CuSe2O7 (space group P21), (001) surface
functional: an ML model of the study of adsorption in HSE06+D4 (starting from r2SCAN's structures)
HSE06-D4 adsorption energy of CH3: 0.42 eV

cubic Al3Sc2Y3O12 (space group Ia-3d, cubic)
functional: ML-HSE
high-frequency dielectric constant: 3.48